A fitted model's guesses for known or invented materials (not first-principles results)

* B-terminated MoB₂(0001) covered by Ce(111): ML-r2SCAN+rVV10 (remark: this method failed a lab check) reversible work per unit area to separate the interface into two free surfaces 4.44 J m⁻²
* Mg-terminated KMgF₃(001) covered by Li(110): ML-r2SCAN+rVV10 (remark: this method failed a lab check) reversible work per unit area to separate the interface into two free surfaces 0.51 J m⁻²
* Pb(111) on N-ended Ta2N(−12−11) (ε-Fe2N structure): ML-r2SCAN+rVV10 (remark: this method failed a lab check) reversible work per unit area to separate the interface into two free surfaces 1.52 J m⁻²
* Li₂O(110) covered by Al₃Sc(111): ML-r2SCAN+rVV10 (remark: this method failed a lab check) reversible work per unit area to separate the interface into two free surfaces 1.15 J m⁻²
* RuO₂(110) covered by Ba(110): ML-r2SCAN+rVV10 (remark: this method failed a lab check) reversible work per unit area to separate the interface into two free surfaces 3.25 J m⁻²
* ε-TaN-structured TaN(101̄1) covered by Pb(111): ML-r2SCAN+rVV10 (remark: this method failed a lab check) reversible work per unit area to separate the interface into two free surfaces 1.48 J m⁻²
* Ga(010) on Li2O(110) (antifluorite structure): ML-r2SCAN+rVV10 (remark: this method failed a lab check) reversible work per unit area to separate the interface into two free surfaces 0.95 J m⁻²
* C-terminated Ti₃AlC(001) covered by Na(110): ML-r2SCAN+rVV10 (remark: this method failed a lab check) reversible work per unit area to separate the interface into two free surfaces 1.10 J m⁻²
* S-terminated Ti₂SC(0001) covered by Ga(010): ML-r2SCAN+rVV10 (remark: this method failed a lab check) reversible work per unit area to separate the interface into two free surfaces 1.46 J m⁻²
* Mo-terminated Mo₂B(001) covered by CuAu(101): ML-r2SCAN+rVV10 (remark: this method failed a lab check) reversible work per unit area to separate the interface into two free surfaces 3.84 J m⁻²
* PdSi(111) covered by Rh(111): ML-r2SCAN+rVV10 (remark: this method failed a lab check) reversible work per unit area to separate the interface into two free surfaces 4.11 J m⁻²
* TiAl(101) on SrMoO4(112) (scheelite structure): ML-r2SCAN+rVV10 (remark: this method failed a lab check) reversible work per unit area to separate the interface into two free surfaces 1.46 J m⁻²
* PbO(001) covered by Sn(100): ML-r2SCAN+rVV10 (remark: this method failed a lab check) reversible work per unit area to separate the interface into two free surfaces 0.36 J m⁻²
* Mo(110) on TaSi2(10−11) (C40 structure): ML-r2SCAN+rVV10 (remark: this method failed a lab check) reversible work per unit area to separate the interface into two free surfaces 4.32 J m⁻²
* ThO₂(111) covered by W(110): ML-r2SCAN+rVV10 (remark: this method failed a lab check) reversible work per unit area to separate the interface into two free surfaces 1.54 J m⁻²
* BiOCl(001) covered by Sn(100): ML-r2SCAN+rVV10 (remark: this method failed a lab check) reversible work per unit area to separate the interface into two free surfaces 0.30 J m⁻²